Surrogate-model predictions

estimated r²SCAN+rVV10 run on Pd2B (010) [Pnnm]/TlAgTe (100) [Pnma] (remark: this method failed a lab check: work of separation) finished: interfacial work of separation = 1.4 J m-2